| crystal | space group | theory | remark | result |
|---|---|---|---|---|
| Nd4SnPdPtPb | R-3m | ML-DFT-r2SCAN | - | formation energy -0.88 eV per atom |
| dicobalt silicide/silicon(001) interface, with segregated Mo | - | ML-r2SCAN with HSE06 band edges | this method failed a lab check | electron barrier 0.59 eV |